Within ML-DFT (r2SCAN), AlSnSbRuO₈ (space group P4̄2c) is found to have a bulk modulus of 235 GPa.

Within ML-DFT (r2SCAN), SnBa₂S₄ (space group Fd3̄m) is found to have a bulk modulus of 41.9 GPa.

Within ML-r2SCAN+rVV10, PdP₁₀N₂O₁₀Cl₆ (space group Cmc2₁) is found to have a bulk modulus of 14.1 GPa.

Within ML-r2SCAN+rVV10, Na2In2SiSe6 (space group Cc) is found to have a bulk modulus of 24.2 GPa.